| crystal | symmetry | case | theory | remark | result |
|---|---|---|---|---|---|
| Mg2AgRh3 | R-3m | - | ML-r²SCAN | - | bulk modulus B 139 GPa |
| In | I4/mmm | dilute Bi solute | ML-r²SCAN | - | E_sol relative to the pure solute element 0.36 eV |
| YPt2Cu2 | I4/mmm | - | ML-r²SCAN | - | E_f -0.66 eV per atom |
| CTAS (CTAS) | - | (10-10) slab | ML-r²SCAN | - | IP 6.77 eV |
| Ho2Pd2Bi | Cmmm | (0 1 0) slab | ML-RPBE | - | ΔE_ads(CH3) at the RPBE level 0.58 eV |
| amorphous Sr0.77Ge0.17Ti0.06O0.879N0.234 | - | - | an ML model of a learned potential | - | mass density (ρ) 4.26 g/cm^3 |
| Ba2Al2Cu | Pmm2 | - | ML-r²SCAN | - | ħω_p 2.59 eV |
| ScAs/α-Ga2O3 (0001) interface | - | - | ML-r2SCAN with HSE06 band edges | this method failed a lab check | electron barrier height 0.41 eV |
| Pt2Si/6H-SiC (0001) interface | - | - | ML-r²SCAN | - | interface energy E_int 1.35 J/m² |
| HoHCl2 | P63/mmc | - | ML-HSE | 4f levels left out | predicted electronic band gap 5.45 eV |
| C3H5I2NaO4S | P2_1/c | - | ML-HSE | - | predicted electronic band gap 3.90 eV |
| GdNiSn | Pnma | (1 1 3) slab | ML-r²SCAN | - | work function Φ 3.68 eV |